Crystal	Symmetry	Functional	Predicted energy gap [eV]
Y5BiTl2Se10	C2/m	ML-hybrid DFT (HSE06)	2.1
Sr3In2F8	C2/c	ML-hybrid DFT (HSE06)	3.8
Mo3CoP4	Pm	ML-hybrid DFT (HSE06)	0.0
InMn3O6	Ia-3	ML-hybrid DFT (HSE06)	2.8
HfTaO3N	Amm2	ML-G0W0 with spin-orbit coupling	3.6
Cd2CuF6	P-1	ML-hybrid DFT (HSE06)	4.6
Be3Sn2Se5S2	P42/mmc	ML-hybrid DFT (HSE06)	1.0
Zn15H14O5	P21	ML-hybrid DFT (HSE06)	1.2
HgBiO2Br	Pnma	ML-hybrid DFT (HSE06)	3.0
Ru2Ti6CdSr7O24	P2	ML-hybrid DFT (HSE06)	1.3
Ni5Pt4	I4/mmm	ML-hybrid DFT (HSE06)	0.0
ReMgPb2O6	Fm-3m	ML-hybrid DFT (HSE06)	0.3